# A fitted model's guesses for materials that may not exist (not calculations)

When Zr<sub>5</sub>Ge<sub>3</sub>O<sub>16</sub> (101) (space group P-4, No. 81) (from the bulk band edges) is calculated with ML-r2SCAN, the VBM depth below vacuum is 7.30 eV.
When amorphous P73Ta23Sr4 oxide is calculated with ML-r2SCAN (remark: a learned potential made the glass), the static relative permittivity is 8.0.